TaTiCN    ML-estimated Young's modulus    510 GPa
YbP12 (space group #225)    ML-estimated Young's modulus    80 GPa